Neural-network predictions for known or invented materials:

[ML-r²SCAN+rVV10] monoclinic Pt3Si (10-1) on cubic calcium fluoride (110) (remark: this method failed a lab check): W_sep = 0.76 J/m^2
[ML-r2SCAN meta-GGA] crystalline HfC on amorphous SiO2 (remark: a learned potential made the glass; this method failed a lab check): effective gate work function φm,eff = 4.30 eV
[ML-r2SCAN meta-GGA] LaZn3Cu2Ru6Au [C2/m], Zn and Au on each other's sites, charge: 0: formation energy of a close antisite pair = -0.02 eV
[ML-r2SCAN meta-GGA] V5Co3 [Cmmm, no. 65]: predicted band gap = 0.00 eV
[ML-r²SCAN+rVV10] Zn2As3Br [C2/c, no. 15], calculated at 300 K: lattice contribution to thermal conductivity in the isotopically pure limit = 2.18 W/(m K)
[ML-HSE06 hybrid DFT] C21H14O2S [P1, no. 1]: predicted band gap = 3.01 eV
[ML-r²SCAN+rVV10 with HSE06 band edges] hexagonal manganese telluride (10-10)/cubic ErNiSb (110) interface, coincidence cell 2 (remark: 4f levels left out): hole barrier from MnTe into ErNiSb = -0.34 eV
[ML-r²SCAN+rVV10] melt-quenched amorphous Hf0.74Lu0.13Zr0.13OxNy (N/(N+O) = 0.5) (remark: a learned potential made the glass): mass density (ρ) = 9.46 g cm⁻³
[ML-r²SCAN+rVV10 with HSE06 band edges] monolayer MoSSe (S side down) on Hf(10-10) (remark: this method failed a lab check): ΦBn = 0.98 eV
[ML-r²SCAN+rVV10] hexagonal chromium aluminum carbide (0001) on hexagonal molybdenum diselenide (0001) (remark: this method failed a lab check): W_sep = 1.75 J/m^2
[ML-r²SCAN+rVV10] ML germanium monosulfide in contact with osmium (0001): unrelaxed work of adhesion = 2.40 J/m^2
[an ML model of a dielectric-dependent hybrid+SOC] Sr0.5Pb0.5HfO3/SrHfO3 on LaScO3(001) (remark: this method failed a lab check): hole barrier from Sr0.5Pb0.5HfO3 into SrHfO3 = 1.26 eV
[ML-r2SCAN meta-GGA] ordered Mg9In1.5Ga2.5Pt5 [P-62c, no. 190]: enthalpy of formation = -0.65 eV atom⁻¹
[ML-r²SCAN+rVV10 with HSE06 band edges] orthorhombic aluminum tantalate (010)/tetragonal copper indium sulfide (101) interface: hole barrier from AlTaO4 into CuInS2 = -2.30 eV
[ML-r2SCAN meta-GGA] SrAs2O6 [P-31m], at 300 K: lattice contribution to thermal conductivity in the isotopically pure limit = 13.5 W/(m K)
[ML-HSE06+SOC] Ga0.6875In0.3125As/Ga0.625In0.375As heterojunction, coherently strained to (110)-oriented GaAs (remark: this method failed a lab check): electron barrier from In0.3125Ga0.6875As into In0.375Ga0.625As = -0.03 eV
[an ML model of the study of a defect (r²SCAN, against HSE06's band edges)] ordered In0.75Ga0.25Sb0.5P0.5 [P2/c, no. 13], Ne interstitial defect (remark: further charges may be stable): defect formation energy at mid-gap under the most favorable growth conditions = 1.16 eV
[an ML model of the study of adsorption in HSE06 (starting from r²SCAN's structures)] La3Sc6C2P [C2/m], (001) surface: energy of adsorption of CO from the Heyd–Scuseria–Ernzerhof (HSE06) functional = -2.71 eV
[ML-HSE06 hybrid DFT] Rb2HgTeS [R3, no. 146], vacancy on the S sublattice (remark: further charges may be stable): (0/-) charge transition level above the VBM = 2.37 eV
[ML-r2SCAN meta-GGA] TlGe2Mo2P3O18 [P21/m, no. 11]: enthalpy of formation = -2.08 eV atom⁻¹
[ML-HSE06 hybrid DFT] melt-quenched amorphous Ge31S55Si14 (remark: a learned potential made the glass): predicted bandgap without tail states = 2.52 eV
[ML-r2SCAN meta-GGA] amorphous W48Si48Ge4 (remark: a learned potential made the glass; the modulus is about 15% above a fully relaxed glass's): Young's modulus of elasticity = 203 GPa
[ML-r²SCAN+rVV10] amorphous Ta41Cr40Co19 oxynitride with 50% N (remark: a learned potential made the glass): Young's modulus of elasticity = 129 GPa
[ML-DFT (PBEsol)] GdScGe [I4/mmm, no. 139]: electrical resistivity at 300 K = 77 μΩ cm